Estimates for ideal, clean interfaces

| compound | method | remark | result |
|---|---|---|---|
| cubic MgAu(111)/tetragonal Si3Ge(110) [diamond structure (100)] | surrogate r²SCAN+rVV10 | this method failed a lab check: work of separation | separation work 2.1 J m-2 |
| cubic RhSi(100)/bct In(101) | surrogate r²SCAN+rVV10 | - | separation work 1.7 J m-2 |
| cubic Laves phase HfMo2(111)/hexagonal Tm(10-10) | surrogate r²SCAN+rVV10 | - | separation work 3.7 J m-2 |
| trigonal Co2AlSi2(01-11)/monoclinic Cu2SnS3(010) | surrogate r²SCAN+rVV10 | this method failed a lab check: work of separation | separation work 1.7 J m-2 |
| cubic CuI(110)/cubic PbTe(100) | surrogate r²SCAN+rVV10 | - | separation work 0.2 J m-2 |
| cubic Nb3Ge(111)/rhombohedral KLaS2(0001) | surrogate r²SCAN+rVV10 | this method failed a lab check: work of separation | separation work 0.4 J m-2 |
| α-Al(100)/hexagonal Nd2O3(0001) | surrogate r²SCAN+rVV10 | this method failed a lab check: work of separation | separation work 1 J m-2 |
| P-4m2 HgCdTe2(100) [zincblende (110)] on Cmce KO(010) | surrogate r²SCAN+rVV10 | - | separation work 0.3 J m-2 |
| cubic Mo3Si(111)/rhombohedral KSmS2(0001) | surrogate r²SCAN+rVV10 | this method failed a lab check: work of separation | separation work 0.5 J m-2 |
| MgWO4(010) (wolframite type) covered by Os(0001) | surrogate r²SCAN+rVV10 | this method failed a lab check: a work of adhesion's change between two substrates | ideal work of separation (W_sep) 1 J m-2 |
| L12 ThRh3(110)/tetragonal CuGaTe2(110) | surrogate r²SCAN+rVV10 | this method failed a lab check: work of separation | separation work 2.7 J m-2 |
| CsCl-type TiRe(100)/hexagonal Tm(10-11) | surrogate r²SCAN+rVV10 | - | separation work 4 J m-2 |
| Fm-3m Pd(100) on Cmcm YSi(111) | surrogate r²SCAN+rVV10 | - | separation work 4 J m-2 |
| orthorhombic P(010)/orthorhombic perovskite YScO3(001) | surrogate r²SCAN+rVV10 | - | separation work 0.5 J m-2 |
| BaWO4(001) (scheelite type) covered by Ti(0001) | surrogate r²SCAN+rVV10 | this method failed a lab check: a work of adhesion's change between two substrates | ideal work of separation (W_sep) 2.1 J m-2 |
| tetragonal In2S3(001)/B1 KF(100) | surrogate r²SCAN+rVV10 | - | separation work 0.5 J m-2 |